# Learned estimates of DFT results for real and hypothetical materials (not calculations)

[ML-r²SCAN+U shifted to the HSE06 gap] cesium zinc manganese chloride (Cs₃ZnMn₂Cl₉) in P3̄m1: absorption threshold for vertical transitions at α = 10 μm⁻¹ = 5.62 eV
[ML-r²SCAN shifted to the HSE06 gap] cesium lithium gallium oxide (Cs₂Li₃GaO₄) in Ibam: absorption threshold for vertical transitions at α = 10 μm⁻¹ = 6.10 eV
[ML-r²SCAN shifted to the HSE06 gap] NaLa₂HO₃ in Pna2₁: absorption threshold for vertical transitions at α = 10 μm⁻¹ = 5.29 eV
[ML-r²SCAN shifted to the HSE06 gap + SOC] RbBe₂AsAu₂Se₂ in P1̄: absorption threshold for vertical transitions at α = 10 μm⁻¹ = 2.52 eV
[ML-r²SCAN+U shifted to the HSE06 gap] Cs₂VCl₅F in I4mm: absorption threshold for vertical transitions at α = 10 μm⁻¹ = 3.68 eV
[ML-r²SCAN+rVV10 shifted to the HSE06 gap] CsCaIBr₂ in Cmcm: absorption threshold for vertical transitions at α = 10 μm⁻¹ = 5.70 eV
[ML-r²SCAN+rVV10 shifted to the HSE06 gap] cesium potassium chloride (CsKCl₆) in P2/m: absorption threshold for vertical transitions at α = 10 μm⁻¹ = 3.82 eV
[ML-r²SCAN+U shifted to the HSE06 gap] cobalt chromium oxide (Co₂Cr₂O₇) in Cm: absorption threshold for vertical transitions at α = 10 μm⁻¹ = 2.08 eV